Machine-learning estimates, not calculations

the face-centered cubic Pb (100)/cubic BaO (100) interface was studied in ML-estimated r²SCAN+rVV10 (remark: this method failed a lab check: work of separation), where its work of separation W_sep equals 0.51 J/m2.
Within ML-estimated r²SCAN+rVV10, Pnma Sr2Si(010) on Fddd RuGa2(001) is found to have a work of separation W_sep of 2.06 J/m2.
Within ML-estimated r²SCAN+rVV10, P21/m Nb2Se3(10-1) on I41/a HfGeO4(001) (remark: this method failed a lab check: work of separation) is found to have a work of separation W_sep of 0.62 J/m2.
P63/mmc Ti3AlC2(0001) on Fddd RuGa2(001) was studied in ML-estimated r²SCAN+rVV10 (remark: this method failed a lab check: work of separation), where its work of separation W_sep equals 4.4 J/m2.
Within ML-estimated r²SCAN+rVV10, the cubic NbO (100)/D0a Cu₃Al (001) interface is found to have a work of separation W_sep of 3.15 J/m2.
Co(0001) on BaF2(111) (fluorite structure) was studied in ML-estimated r²SCAN+rVV10 (remark: this method failed a lab check: a work of adhesion's change between two substrates), where its work of separation W_sep equals 0.51 J/m2.
Si-terminated W₅Si₃ (110) with a Sc (0001) overlayer was studied in ML-estimated r²SCAN+rVV10 (remark: this method has passed no lab check, and failed one on pairs that react), where its work of separation W_sep equals 3.55 J/m2.
Within ML-estimated r²SCAN+rVV10, the CsCl-type VTc (110)/rhombohedral KLaS₂ (101̄1) interface (remark: this method failed a lab check: work of separation) is found to have a work of separation W_sep of 1.53 J/m2.
Within ML-estimated r²SCAN+rVV10, the orthorhombic GdScO₃ (001)/trigonal Nd₂O₂Se (011̄1) interface is found to have a work of separation W_sep of 1.31 J/m2.
the α-Al (100)/hexagonal MnTe (101̄0) interface was studied in ML-estimated r²SCAN+rVV10 (remark: this method failed a lab check: work of separation), where its work of separation W_sep equals 0.63 J/m2.
Pnma Ir3Si4(100) on R-3m PdCoO2(01-15) was studied in ML-estimated r²SCAN+rVV10, where its work of separation W_sep equals 3.97 J/m2.
Within ML-estimated r²SCAN+rVV10, the tetragonal NbAs (001)/hexagonal Mo₂GaC (0001) interface is found to have a work of separation W_sep of 4.98 J/m2.
Within ML-estimated r²SCAN+rVV10, the cubic TiC (100)/hexagonal Zr (101̄0) interface is found to have a work of separation W_sep of 3.28 J/m2.
the rhombohedral AlF₃ (101̄1)/rhombohedral BaNiF₆ (112̄0) interface was studied in ML-estimated r²SCAN+rVV10, where its work of separation W_sep equals 0.8 J/m2.
Within ML-estimated r²SCAN+rVV10, the tetragonal TiAl₃ (001)/tetragonal ZnGeP₂ (100) interface (remark: this method failed a lab check: work of separation) is found to have a work of separation W_sep of 2.48 J/m2.
the hexagonal ScAl₃C₃ (0001)/monoclinic ScAl₃N₄ (010) [wurtzite (11-20)] interface was studied in ML-estimated r²SCAN+rVV10, where its work of separation W_sep equals 1.8 J/m2.